compound, symmetry, functional, result
C₄H₁₀BrNO, P2₁/c, ML-r2SCAN+rVV10 and HSE06, εs 4.19
Gd₂Mn₃ZnAs₄Au₂(1 0 0) surface, P4/m, ML-r2SCAN, surface energy 0.94 J m-2